## BaHfGe2S6 (R3)
ML-HSE06+D3 results
magnetic moment: 0.000 μ_B/atom

## barium aluminum gallium fluoride (Ba2AlGa2F11) (P32)
ML-r2SCAN+U shifted to the HSE06 gap results
predicted blueshift of the absorption onset from the bandgap: 0.209 eV

## LiZn9InS3O20 (P-1)
ML-r2SCAN+SOC results
linear spin-splitting coefficient of the conduction band: 0.0000 eV Å

## Ti3Co (Pm-3n)
ML-r2SCAN results
largest phonon DOS gap: 3 cm-1

## HfZrAu4Ga2 intermetallic (P-6m2)
ML-r2SCAN results
ratio of bulk to shear moduli (K/G): 3.19

## lead manganese molybdenum oxide (Pb3Mn2MoO9) (P63/mmc), (11-20)-oriented surface
ML-r2SCAN+U results
energy of filled surface states above the top of the valence band: 0.199 eV

## Sr2PdNi3Sb4 (P-4m2)
ML-r2SCAN results
ε2 at 0.75 eV excluding the intraband (Drude) term: 41.6

## C16H10O2S (P-1)
ML-r2SCAN+SOC results
linear spin-splitting coefficient of the conduction band: 0.0000 eV Å

## BaNbAs2O8 (Ibam)
ML-r2SCAN+U results
ΘD: 368 K

## Sc6PdS5 (C2/m)
ML-r2SCAN+rVV10 results
ΘD: 478 K

## Sr3TeAs2O10 (R-3m)
ML-r2SCAN results
energy difference between the first and second conduction bands: 0.90 eV

## La2NiAlO6 (C2/m)
ML-r2SCAN+U results
predicted band-gap deformation potential dE_g/d ln V: 0.08 eV